Estimates, from a fitted model

# ML-estimated highest phonon frequency [cm⁻¹]; ML-estimated Debye temperature [K]; ML-estimated modulus of elasticity [GPa]; ML-estimated thermal conductivity [W/(m K)]
ZnCsF3: 410, 270, 58, 2.01
Ge2O3: 810, 340, 70, 8.6
RbCPO: 2000, 180, 19, 1.75
AuSbNi: 210, 230, 110, 30.4
Fe2Se4O11 (P21/c): 920, 280, 49, 3.19
Zn2NaO2: 530, 400, 90, 4.60
CaGe2P2: 340, 380, 100, 4.60
AsGa6: 260, 270, 80, 17.0
Hf0.67O4SiZr0.33 (#141): 1000, 640, 280, 10.2
AgSbC: 980, 210, 65, 6.2
Ga3Gd4NdO12: 710, 420, 170, 2.99
GeCd: 180, 200, 55, 20.8
InBPbO4 (Pnma): 1300, 320, 100, 2.23
ZnO12Cl2N4: 1700, 240, 23, 1.55
Ta0.81Co0.2Pd0.8Sb: 250, 230, 120, 2.26
BiCd: 110, 120, 36, 10.2
Cu3Te2: 200, 210, 59, 5.9
NiPr2CaO5: 730, 390, 170, 2.59
PdTl2Br6: 240, 120, 19, 0.60
NdAl3Fe4O12: 780, 640, 250, 5.4
MgSr2TeO6: 790, 510, 190, 3.50
La4Br5O2: 400, 180, 41, 1.11
ordered Ba0.5Sr0.5F2: 310, 310, 72, 3.56
P4Ni5Cl2O12: 1100, 430, 100, 4.93
Pd3Ta4C16: 1400, 380, 170, 21.3
HfP2O6F2: 1200, 370, 80, 3.86
Cs2Ca6KCoN6: 700, 280, 55, 1.65
Mo0.06Pd0.94: 220, 280, 150, 30.4
KSbH6 (P42/mcm): 1900, 220, 15, 1.83
Be0.8Zn0.2Se: 560, 390, 120, 16.3
Ca3Sn2SeS: 290, 270, 66, 9.6
NC6: 1800, 820, 190, 76